Q: What does ML-HSEsol give for LiGaSi2Se6 (Cc)?
A: The high-frequency dielectric constant is 5.31.

Task: estimate the ML-r2SCAN+rVV10 with HSE06 band edges result for a gold interstitial (Au_i) in Lu2S6O21 (P-1) (growth conditions giving the lowest defect formation energy) (remark: further charges may be stable).
Answer: defect formation energy at mid-gap 2.58 eV

Q: What does ML-HSE give for the (0001) LiScS2 surface (R-3) (from the bulk band edges)?
A: The ionization potential (IP) is 4.91 eV.

Q: What does ML-r2SCAN+rVV10 give for SrLaCuTe2Se (Aea2) (at 300 kelvin)?
A: The κ_L (isotopically pure) is 1.35 W/m-K.